Estimates for ideal, clean interfaces

tetragonal PdHg(111)/tetragonal Bi2O2Se(103)
functional: ML-predicted r2SCAN+rVV10
remark: this method failed a lab check: work of separation
work of separation: 1.12 J/m²

orthorhombic LaRh(001)/orthorhombic RuGa2(001)
functional: ML-predicted r2SCAN+rVV10
remark: this method failed a lab check: work of separation
work of separation: 2.57 J/m²

cubic InP(110)/orthorhombic GeSe(100)
functional: ML-predicted r2SCAN+rVV10
work of separation: 0.36 J/m²

fluorite-type PtIn2(111)/orthorhombic TlI(001)
functional: ML-predicted r2SCAN+rVV10
remark: this method failed a lab check: work of separation
work of separation: 0.53 J/m²

cubic Cs2PtCl6(110)/tetragonal LaOF(100)
functional: ML-predicted r2SCAN+rVV10
work of separation: 0.33 J/m²

P63/mmc Tc(10-11) on Fd-3m ScNi2(100)
functional: ML-predicted r2SCAN+rVV10
work of separation: 4.42 J/m²

Re(0001) bonded to rock salt-structured MgO(001)
functional: ML-predicted r2SCAN+rVV10
remark: this method failed a lab check: a work of adhesion's change between two substrates
work of separation: 0.94 J/m²

rhombohedral MoB2(10-14)/rhombohedral Y2C(10-14)
functional: ML-predicted r2SCAN+rVV10
work of separation: 2.57 J/m²

cubic Nb3Ge(111)/cubic HoTl(100)
functional: ML-predicted r2SCAN+rVV10
work of separation: 3.26 J/m²

fcc Rh(100)/tetragonal NbP(001)
functional: ML-predicted r2SCAN+rVV10
work of separation: 5.29 J/m²

tetragonal PtS(110)/orthorhombic RuP2(001)
functional: ML-predicted r2SCAN+rVV10
work of separation: 2.48 J/m²

cubic Nb3Ge(100)/rhombohedral NaYS2(10-14)
functional: ML-predicted r2SCAN+rVV10
remark: this method failed a lab check: work of separation
work of separation: 1.18 J/m²

cubic LaZn(110)/hcp Tl(10-11)
functional: ML-predicted r2SCAN+rVV10
work of separation: 1.36 J/m²

tetragonal Ta2Ni(110)/hexagonal BN(0001)
functional: ML-predicted r2SCAN+rVV10
remark: this method failed a lab check: work of separation
work of separation: 1.22 J/m²

CsCl-type PrCd(111)/cubic ZnS(110)
functional: ML-predicted r2SCAN+rVV10
remark: this method failed a lab check: work of separation
work of separation: 1.54 J/m²

rhombohedral KTbS2(10-14)/β-PbF2(110)
functional: ML-predicted r2SCAN+rVV10
work of separation: 0.71 J/m²

cubic ScPd3(100)/bcc Mo(100)
functional: ML-predicted r2SCAN+rVV10
work of separation: 4.02 J/m²

P63/mmc Ti2GaN(10-11) on P63/mmc Ti(10-11)
functional: ML-predicted r2SCAN+rVV10
work of separation: 3.8 J/m²

A15 Nb3Au(100)/tetragonal Hf5Te4(110)
functional: ML-predicted r2SCAN+rVV10
work of separation: 2.09 J/m²

P6/mmm ThIr5(0001) on Cmcm ZrGe2(010)
functional: ML-predicted r2SCAN+rVV10
work of separation: 4.61 J/m²

tetragonal MgH2(110)/rhombohedral GeTe(11-20)
functional: ML-predicted r2SCAN+rVV10
work of separation: 0.39 J/m²

P4/nmm PbBrF(001) on R-3m KErTe2(10-11)
functional: ML-predicted r2SCAN+rVV10
work of separation: 0.24 J/m²

Pm-3m RuAl(100) on Cmcm LaRh(111)
functional: ML-predicted r2SCAN+rVV10
work of separation: 3.84 J/m²

Fm-3m YH2(110) on Pna21 ZnSiN2(010)
functional: ML-predicted r2SCAN+rVV10
remark: this method failed a lab check: work of separation
work of separation: 1.75 J/m²

hexagonal Ta4AlC3(0001)/orthorhombic RbO(013)
functional: ML-predicted r2SCAN+rVV10
remark: this method failed a lab check: work of separation
work of separation: 0.32 J/m²

orthorhombic SrSn(010)/orthorhombic Co2Si(101)
functional: ML-predicted r2SCAN+rVV10
work of separation: 1.83 J/m²

orthorhombic BaZnF4(010)/orthorhombic ScAlN2(010) [wurtzite (10-10)]
functional: ML-predicted r2SCAN+rVV10
work of separation: 1.12 J/m²

tetragonal Ta3B2(100)/fcc Au(110)
functional: ML-predicted r2SCAN+rVV10
work of separation: 3.86 J/m²

Pm-3m HfIr3(110) on R-3m Ca2PI(10-14)
functional: ML-predicted r2SCAN+rVV10
remark: this method failed a lab check: work of separation
work of separation: 2.07 J/m²

P-3m1 Ni2In3(10-10) on P-62m Pt2Ge(10-11)
functional: ML-predicted r2SCAN+rVV10
work of separation: 2.76 J/m²

tetragonal FePt(101)/trigonal Pr2O2S(0001)
functional: ML-predicted r2SCAN+rVV10
remark: this method failed a lab check: work of separation
work of separation: 1.33 J/m²

C15 ZrW2(100)/rock-salt InTe(111)
functional: ML-predicted r2SCAN+rVV10
work of separation: 3.07 J/m²